Estimated by a model fitted to DFT

ML-estimated r2SCAN+rVV10 gives tetragonal TiSb2(101)/tetragonal Ni3P(100) a work of separation of 2.46 J/m².
ML-estimated r2SCAN+rVV10 predicts that orthorhombic Sb2Se3(100)/tetragonal BaMoO4(001) has a work of separation of 0.26 J/m².